Properties predicted by machine learning for materials that may not exist

[ML-r2SCAN, quasi-harmonic to first order] Sr2CuSn2O7 (P-421m): mean linear thermal expansion coefficient at room temperature from r2SCAN = 10.7 10⁻⁶/K
[ML-r2SCAN+rVV10] Ti₃C₂Cl₂/1L-ZrS₂ junction: energy per unit area to separate the interface into unrelaxed slabs = 0.25 J/m²